Machine-learning estimates, not calculations

[ML-r²SCAN+rVV10] tetragonal SrMoO4(001)/trigonal SrSb2O6(10-12) interface: ideal work of separation (W_sep) = 1.12 J m⁻²